| Crystal | Space group | Theory | Shear modulus of elasticity [GPa] |
|---|---|---|---|
| orthorhombic Mn(HF2)2 | Fddd, #70 | ML-r2SCAN+U | 20.7 |
| triclinic Cs7(CN)I6 | P1, #1 | ML-r²SCAN | 4.73 |
| L21 Pd2HfIn | - | ML-r²SCAN | 37.7 |
| hexagonal Cu3SnGaGe | P-6m2, #187 | ML-r²SCAN | 38.9 |
| orthorhombic Sr7ZnBi2Te2As2 | Cmc2_1, #36 | ML-r2SCAN+rVV10 | 21.1 |
| hexagonal AuTaS2 | P6_3/mmc, #194 | ML-r2SCAN+rVV10 | 49.0 |
| LiTb2ScAs6Se14 | Pmm2 | ML-r2SCAN+rVV10 | 20.0 |
| rhombohedral Nb7S13 | R3, #146 | ML-r²SCAN | 34.3 |